Surrogate-model predictions

Calculations on tetragonal Ba<sub>2</sub>CaWO<sub>6</sub>(112) covered by hexagonal TaB<sub>2</sub>(10-11) with estimated r2SCAN+rVV10 (remark: this method failed a lab check: work of separation) yield an ideal work of separation of 1.66 J m-2.

Calculations on fcc Cu(100) covered by trigonal V<sub>6</sub>C<sub>5</sub>(0001) with estimated r2SCAN+rVV10 yield an ideal work of separation of 4.02 J m-2.

With estimated r2SCAN+rVV10, we obtain for P63/mmc Co(10-11) on P63mc CdSe(10-10) (remark: this method failed a lab check: work of separation) an ideal work of separation of 1.28 J m-2.

With estimated r2SCAN+rVV10, we obtain for cubic HoTl(111) covered by tetragonal CoSn<sub>2</sub>(100) an ideal work of separation of 2.16 J m-2.